Predictions of a model fitted to DFT for real and hypothetical materials

When an isolated Ti impurity in cubic chromium metal (Cr) (space group Im-3m) is calculated with ML-DFT (r2SCAN), the E_sol relative to the pure solute element is 0.39 eV.

We ran ML-DFT (r2SCAN) on an isolated S impurity in hexagonal hafnium metal (Hf) (space group P63/mmc) and found that its E_sol relative to the pure solute element is -0.46 eV.

When an isolated Y impurity in cubic manganese metal (Mn) (space group I-43m) is calculated with ML-DFT (r2SCAN), the E_sol relative to the pure solute element is 0.54 eV.